Estimates from a network trained on simulations for known or invented materials (not simulated directly).

With ML-r²SCAN, we obtain for a (0 3 1) slab of As in Pnnm, no. 58 (from the bulk band edges) an ionization energy of 4.98 eV. With ML-r²SCAN, we obtain for a-Pb₁₂Si₃₅Se₅₃ (remark: a learned potential made the glass) a static dielectric constant of 9.6. With ML-r²SCAN, we obtain for SrMg₂Al₂N₄ in Cm, no. 8 a shear modulus of 93 GPa. With ML-r²SCAN, we obtain for Co₂Ge in Pnma, no. 62 a phonon-limited resistivity at 300 K of 40.2 μΩ cm. With ML-r2SCAN+rVV10, we obtain for Zr(NH3)2Br3 in P-1 a hole mass of 5.0 m_e. Calculations on Ba6Mn2RuO12 in C2/m with ML-r2SCAN+U yield a formation energy of -2.58 eV per atom. Calculations on β-Al₂O₃/β-AlGa₀.₇₅In₀.₂₅O₃ grown on β-Al₀.₂₅Ga₁.₇₅O₃(2̄01) with an ML model of a dielectric-dependent hybrid + SOC (remark: this method failed a lab check) yield a hole barrier from the first layer into the second of -0.41 eV. With ML-r2SCAN and HSE06, we obtain for Co2MnSe4 in Fd-3m a static dielectric constant of 12.6. With ML-r2SCAN+rVV10 with HSE06 band edges, we obtain for PbWO₄ (101) with a Pb (001) overlayer an electron barrier of 1.84 eV. Calculations on the (100) surface of Y2Ti2N3 in C2/m with ML-r²SCAN yield a work function of 4.21 eV. With ML-r2SCAN+rVV10, we obtain for a-(HfO₂)₀.₆₂₁(SiO₂)₀.₃₂₆(Lu₂O₃)₀.₀₅₃ (remark: a learned potential made the glass) a formation energy of -3.47 eV/atom. With ML-r2SCAN+D4, we obtain for Sb₄Te₃S₃ in Cm, no. 8 a bulk modulus of 26.9 GPa. Calculations on nitrogen vacancy migration in Ta₁₂Fe₂Mo₂N₁₅ in P6̄, no. 174 (path: the easiest) with ML-r2SCAN on a learned potential's paths yield a migration barrier of 2.69 eV. With ML-r2SCAN+rVV10, we obtain for C₉H₁₃P₅Te₂ in P2₁2₁2₁, no. 19 a formation energy of -0.03 eV per atom. With ML-r2SCAN+U, we obtain for Ni₂GaGeO₆ in R3, no. 146 a plasma frequency of 1.32 eV. With ML-HSE, we obtain for a (3 3 1) slab of SrS in Fm3̄m, no. 225 (from the bulk band edges) an ionization energy of 5.14 eV. With ML-r²SCAN, we obtain for Sr₂Ge₃Si in Fmmm, no. 69 an estimated band gap of 0.00 eV. With ML-r2SCAN with HSE06 band edges, we obtain for Lu₅Si₃/Ga₂AsP (001) (remark: this method failed a lab check) an electron barrier of 0.70 eV. With ML-r²SCAN, we obtain for Re₅Si₁₅As₆P₉ in P4₁, no. 76 a hole mass of 1.01 m_e. Calculations on Fe₄₉Ta₂₅Ni₉B₁₇ metallic glass with ML-r²SCAN (remark: a learned potential made the glass; the modulus is about 15% above a fully relaxed glass's) yield a Young's modulus of 169 GPa. With ML-r²SCAN, we obtain for Ti₂AgGa in P6₃/mcm, no. 193 a bulk modulus of 116 GPa. With ML-r2SCAN+rVV10, we obtain for Ir₃Si (101) on an InGaN₂ (010) [wurtzite (10-10)] substrate (remark: this method failed a lab check) a work of separation of 2.84 J/m². Calculations on the selenium vacancy in roterbärite (BiCuPdSe₃) (under the most favorable growth conditions for the defect) with ML-r2SCAN+rVV10 with HSE06 band edges (remark: further charges may be stable) yield a formation energy with Fermi level in mid gap of 1.50 eV. With ML-r²SCAN, we obtain for PbC₂NIn₈I₂Br in P1, no. 1 a formation energy of -0.15 eV per atom.